Values estimated by a neural network for materials that may not exist (not simulated directly).

ML-r²SCAN+rVV10 gives amorphous Nb91La9 oxide (remark: a learned potential made the glass) an elastic modulus of 66 GPa.